Estimates from a network trained on simulations for possibly hypothetical materials (not simulated directly)

We ran ML-r²SCAN+rVV10 on GdMg₂Y (Fm3̄m) and found that its bulk elastic modulus is 43.4 GPa.
When BaGa₂Sn (P3) is calculated with ML-r²SCAN, the bulk elastic modulus is 43.0 GPa.